Rough figures, taken from calculations and perturbed at random

* 3C-SiC (F-43m), P-H pair (P_Si–H_i): approximate hybrid DFT (HSE06) binding energy of the complex (Fermi level at the valence band maximum, isolated defects minus complex) -0.18 eV
* wurtzite GaN, Fe-Sc pair (Fe_Ga–Sc_Ga): approximate hybrid DFT (HSE06) ε(+1/0) − E_v -0.29 eV
* HfO2 (P21/c), H migration by the interstitial mechanism, monoclinic, charge -1: approximate hybrid DFT (HSE06) (remark: The r2SCAN search in the smaller supercell gave a path whose top lies 0.5 eV above this path's highest saddle in that same cell) ΔE_m for migration in the (1 0 0) plane 2.01 eV
* α-Al2O3 (R-3c), Ca-Cl pair (Ca_Al–Cl_O): approximate hybrid DFT (HSE06) (remark: Ca_Al–Cl_O(-2) has rearranged away from the named sites; the host may rearrange around Ca_Al–Cl_O(-2); at or just beyond a band edge in HSE06) ε(0/-2) − E_v 7.78 eV
* HfZrO4 (Pc), Sb migration by the interstitial mechanism, ordered ferroelectric, charge +5: approximate hybrid DFT (HSE06) (remark: The r2SCAN search in the smaller supercell gave a path whose top lies 0.3 eV above this path's highest saddle in that same cell; In r2SCAN the search met a form with two or more host atoms on other elements' sites, 2.4 eV under the path's top) ΔE_m for migration in the (0 1 0) plane 3.06 eV
* c-Si, Sb-O pair (Sb_Si–O_i): approximate hybrid DFT (HSE06) binding energy of the complex (Sb_Si^{+1} + O_i^{0} ⇌ (Sb_Si-O_i)^{+1}, isolated defects minus complex) -0.06 eV
* monoclinic ZrO2, migration of the Pt interstitial, +2 charge state: approximate DFT (r2SCAN) [1 0 1] migration barrier 3.71 eV
* wurtzite AlN, Hf-O pair (Hf_Al–O_N): approximate hybrid DFT (HSE06) E_c − ε(-1/-2) -0.08 eV
* alpha-quartz SiO2, S-Cu pair (S_O–Cu_i): approximate hybrid DFT (HSE06) (remark: S_O–Cu_i(+2) is lower with its parts further apart) ε(+2/+1) − E_v 1.17 eV
* cubic CdTe, As-P pair (As_Te–P_Te): approximate hybrid DFT (HSE06) (remark: the host may rearrange around As_Te(+1); the host may rearrange around P_Te(+1)) binding energy of the complex (As_Te^{+1} + P_Te^{+1} ⇌ (As_Te-P_Te)^{+2}, isolated defects minus complex) 0.79 eV
* HfSiO4 (I41/amd), vacancy of Si next to interstitial H: approximate hybrid DFT (HSE06) (remark: the host may rearrange around v_Si–H_i(0)) ε(0/-3) − E_v 2.55 eV